MgGa2O4 [P4122], Er on Ga's site, in the growth that favours it most
functional: ML-r²SCAN with HSE06 band edges
remark: further charges may be stable
formation energy ΔEf with the Fermi level at the center of the bandgap: 1.45 eV

GaAs0.625Sb0.375/In0.9375Ga0.0625As on In0.1875Al0.8125P(001)
functional: ML-HSE06 with spin–orbit coupling
remark: this method failed a lab check
conduction band offset ΔEc (positive if lower in the first layer): -0.71 eV

Co4Ag3Al4C2 [Pm-3m]
functional: ML-r²SCAN, quasi-harmonic to first order
αV/3 at 300 K (r2SCAN): 11.8 ×10⁻⁶ K⁻¹

rhombohedral Ga₂O₃(0001) covered by rhombohedral AlF₃(101̄1)
functional: ML-r²SCAN+rVV10
remark: this method failed a lab check
work per unit area to separate the interface into two free surfaces: 1.28 J/m2

Pt(001) on a Bi₂O₃(1̄01) substrate
functional: ML-r²SCAN+rVV10 with HSE06 band edges
electron injection barrier: 1.93 eV

interface between NiAs₂ and Ge(001)
functional: ML-r2SCAN
interface energy: 0.92 J/m2

SiIrTe₄ [Pmn2₁]
functional: ML-r²SCAN+rVV10
rigidity modulus: 22.6 GPa

KTe₂O₆ [R3̄m]
functional: ML-r2SCAN
remark: without LO-TO splitting
maximum zone-center phonon frequency (no LO-TO splitting): 769 cm-1

As₄Se₂S₃ [C2/c]
functional: ML-r²SCAN+rVV10
ΔEf: -0.08 eV per atom

Cr(110) on a NaF(110) substrate
functional: ML-r²SCAN+rVV10 with HSE06 band edges
electron injection barrier: 2.31 eV

Ag₂VNa₃Se₅ [I4̄3m], (110) facet, from the bulk band edges
functional: ML-r²SCAN+rVV10
IP: 4.58 eV

monolayer α-In2Se3 (tetrahedral In down) on NbN(100)
functional: ML-r²SCAN+rVV10 with HSE06 band edges
remark: this method failed a lab check
electron injection barrier: 0.00 eV

Zn₂LaAg [Amm2]
functional: ML-r2SCAN
compression modulus: 67 GPa

SnAu₂K₂S₄ [P1̄], S-site N
functional: ML-DD-RSH-CAM
remark: further charges may be stable
transition level ε(1+/0) measured from the VBM: 0.53 eV

ScB7O12 [P-1], B vacancy
functional: ML-r²SCAN with HSE06 band edges
remark: further charges may be stable
transition level ε(1+/0) measured from the VBM: 1.75 eV

Fe₃Cu deposited on amorphous HfO₂
functional: ML-r2SCAN
remark: a learned potential made the glass
unrelaxed work of separation: 1.75 J/m2